HgMgTe2 (I-42d, No. 122), (102) slab, from the bulk band edges by ML-r2SCAN+rVV10 => ionization energy 5.64 eV
Sr2BeS3 (Pnma, No. 62), (100) slab, from the bulk band edges by ML-HSE => ionization energy 5.23 eV
C14Cl8AgN5 (C2/c, No. 15), (110) slab, from the bulk band edges by ML-r2SCAN+rVV10 => ionization energy 5.86 eV
CrBaO3 (P-1, No. 2), (001) slab, from the bulk band edges by ML-r2SCAN+U => ionization energy 3.45 eV
YSbI6 (C2/m), (131) surface, from the bulk band edges by ML-r2SCAN+rVV10 => ionization energy 6.25 eV
BaFeP2O7 (P21/c, No. 14), (010) slab, from the bulk band edges by ML-HSE => ionization energy 5.26 eV
RbMgP (P4/nmm, No. 129), (110) slab, from the bulk band edges by ML-HSE => ionization energy 3.39 eV
La4ZnO4TeSe2 (I-4m2, No. 119), (112) slab, from the bulk band edges by ML-HSE => ionization energy 4.45 eV
LiPr(SO4)2 (P-1, No. 2), (010) slab, from the bulk band edges by ML-HSE (remark: 4f levels left out) => ionization energy 8.99 eV
CsTa3Ti2V2O17 (Pnma, No. 62), (203) slab, from the bulk band edges by ML-HSE => ionization energy 8.93 eV
K2CuSe8O26 (P21/c, No. 14), (001) slab, from the bulk band edges by ML-r²SCAN => ionization energy 8.22 eV
AgSr2InSe4 (I-42m), (001) surface, from the bulk band edges by ML-r2SCAN+rVV10 => ionization energy 5.87 eV
ZnPtF6 (R-3), (11-20) surface, from the bulk band edges by ML-r²SCAN => ionization energy 9.43 eV
SrIn2Al2N4 (Cm), (010) surface, from the bulk band edges by ML-HSE => ionization energy 4.52 eV
ZnSnIr2F14 (P-1, No. 2), (001) slab, from the bulk band edges by ML-HSE => ionization energy 9.66 eV
Ag3SbF12 (P-1, No. 2), (100) slab, from the bulk band edges by ML-HSE => ionization energy 9.42 eV